These notes report only estimates from a machine-learned model of what the named methods would give, not calculations or measurements. Some random noise has been added.

System: In(101) deposited over 3.9 atoms of C per square nanometre on Hf-ended aluminium diboride-type HfB2(0001) (remark: not checked against measurements); functional: estimated r2SCAN; impurity-modified work of separation: 2.19 J/m².
The short answer is that the estimated r2SCAN work of separation (relaxed separated slabs minus the joined interface, per unit area, with the impurity on its preferred side) for W(110) on molybdenum disilicide-type WSi2(110) with a sheet density of 1.2e15 Mg atoms per cm² trapped beneath the film (remark: not checked against measurements) is about 2.5 J/m2.
We consider the Rh(111)/lithiophosphate-type Li3PO4(110) boundary decorated with 6.5 atoms/nm² of O (remark: this method failed a lab check: a work of adhesion's change between two substrates), for which the estimated r2SCAN+rVV10 relaxed adhesion energy (work per area to split the interface, minimized over which surface keeps the impurity) is 0.5 J/m².
The estimated r2SCAN+rVV10 number for the relaxed interfacial work of separation of a layer of NiAl(110) on a substrate of rhombohedral oxyfluoride-type YOF(0001) with 1/4 ML of Cr sandwiched between them (remark: this method failed a lab check: a work of adhesion's change between two substrates) is about 0.8 J/m2.
The estimated r2SCAN+rVV10 impurity-modified work of separation for Sb(0001) deposited over 4.8 atoms/nm² of Cr on X1 oxyorthosilicate-type La2SiO5(100) (remark: this method failed a lab check: a work of adhesion's change between two substrates) is about 0.3 J/m².
Note that the estimated r2SCAN+rVV10 work of separation for the Mg(0001)/rock salt-type MgO(001) junction incorporating 1.1e15 Mn atoms per square centimetre (remark: this method failed a lab check: a work of adhesion's change between two substrates) is 1.1 J/m2.
The table lists the estimated r2SCAN relaxed interfacial work of separation for Ag(111) bonded to N-ended ε-Fe2N-type Ta2N(11-21) with an amount of Cl equivalent to 0.80 ML in between (remark: not checked against measurements) as about 1.2 J/m2.
Evaluating the work of separation for the V(110)/spinel-type MgAl2O4(001) junction incorporating B at 1/2 monolayer coverage (remark: not checked against measurements) with estimated r2SCAN gives about 1.0 J/m2.
Our estimated r2SCAN estimate of the relaxed separation work (lower of the values for leaving the impurity on the film or on the substrate) for Mo(110) deposited over 6.2 B atoms per square nanometre on X1 oxyorthosilicate-type La2SiO5(-101) (remark: not checked against measurements) is 0.9 J/m².
